Values estimated by a neural network (not simulated directly)

GaY gate on amorphous HfO2, interfacial oxygen 7 nm⁻² by ML-r²SCAN (remark: a learned potential made the glass; this method failed a lab check) → effective gate work function φm,eff 3.46 eV
Ca2V2O7 in P-1 by ML-r²SCAN → static dielectric constant 11.9
ZnBeGe2N4 in Pmn2_1 by ML-r2SCANh → enthalpy of formation -0.53 eV atom⁻¹
Hf in P6/mmm, dilute Rh solute by ML-r²SCAN → solution energy relative to the elemental solute -0.27 eV